crystal & space group & method & unscreened plasma energy of free electrons [eV] \\
\hline
MgRu$_{4}$Ag & #216 & ML-DFT (r2SCAN) & 5.24 \\
Al$_{12}$In$_{3}$Fe$_{5}$Cu$_{15}$ & #139 & ML-DFT (r2SCAN) & 3.87 \\
La$_{2}$Al$_{3}$ & #43 & ML-DFT (r2SCAN) & 2.13 \\
CuCoAuSe$_{3}$ & #99 & ML-r2SCAN+rVV10 & 2.94 \\